# Values estimated by a neural network (not first-principles results)

ML-r²SCAN+rVV10 shifted to the HSE06 gap run on V8P4O15 (#2) finished: RI at 589 nm = 2.2
ML-r²SCAN shifted to the HSE06 gap run on NaPbF3 (#161) finished: RI at 589 nm = 1.7
ML-r²SCAN+U shifted to the HSE06 gap run on MgLa3Ti4O12 (#1) finished: RI at 589 nm = 2.4
ML-r²SCAN+rVV10 shifted to the HSE06 gap run on Cs3Rb3Sr4Br7Cl7 (#2) finished: RI at 589 nm = 1.6
ML-r²SCAN shifted to the HSE06 gap run on Ba2SrHo4O9 (#224) finished: RI at 589 nm = 2.0
ML-r²SCAN+rVV10 shifted to the HSE06 gap run on RuTe8Cl2 (#15) finished: RI at 589 nm = 4.6
ML-r²SCAN+rVV10 shifted to the HSE06 gap run on FrK5BeI3Cl5 (I4/mcm) finished: RI at 589 nm = 1.7
ML-r²SCAN+rVV10 shifted to the HSE06 gap run on SiSCl (#12) finished: RI at 589 nm = 2.0
ML-r²SCAN shifted to the HSE06 gap run on Cs7BaY2B15O30 (#155) finished: RI at 589 nm = 1.6
ML-r²SCAN shifted to the HSE06 gap run on KBeP3O9 (#19) finished: RI at 589 nm = 1.5
ML-r²SCAN+rVV10 shifted to the HSE06 gap run on B7H7KO3S (P21/c) finished: RI at 589 nm = 1.7
ML-r²SCAN+rVV10 shifted to the HSE06 gap run on Tl2PtCl6 (#225) finished: RI at 589 nm = 2.3
ML-r²SCAN+rVV10 shifted to the HSE06 gap run on In3NpBr6 (#148) finished: RI at 589 nm = 2.2
ML-r²SCAN+rVV10 shifted to the HSE06 gap run on C6H4Br2ClN (C2) finished: RI at 589 nm = 1.9
ML-r²SCAN+rVV10 shifted to the HSE06 gap run on Cs2CaCdCl6 (#225) finished: RI at 589 nm = 1.7
ML-r²SCAN shifted to the HSE06 gap run on Na2Mg4BiB3O12 (#15) finished: RI at 589 nm = 1.8